Estimates, from a fitted model

Columns: ML-estimated band gap energy [eV]; ML-estimated room-temperature thermal conductivity [W/m·K]; ML-estimated heat of formation [eV/atom]; ML-estimated Debye temperature [K]
Ga1.74In0.26Se3 2.3, 1.2, -0.79, 229
AgInSnS4 1.6, 1.1, -0.56, 228
SnICl 3.1, 0.67, -0.81, 137
Ag4Sn5Bi8Se24 0.66, 0.57, -0.34, 168
RbTiAs0.02P0.98O5 3.3, 2.2, -2.85, 492
CaZrS2.74O0.26 2.3, 1.5, -2.17, 353
YP2S6Tl 2.7, 0.9, -0.94, 205
Ag1.96Cu1.04PS4 2.4, 0.43, -0.32, 233
ZrAsSe6 1.3, 1.3, -0.65, 191
Ta3ScTe5AgN3 0.41, 1.7, -0.79, 193
Sr3Ho2(AsS4)4 2.3, 1.0, -1.12, 248
SnTe0.15S1.85 1.7, 2.3, -0.50, 225
HYb2TaO6 4.2, 3.3, -3.20, 415
InO6SbSr1.08Ba0.92 3.7, 2.9, -2.51, 466
K2MgTa2O7 4.2, 2.0, -2.93, 433
KGaS2 3.7, 2.8, -1.26, 249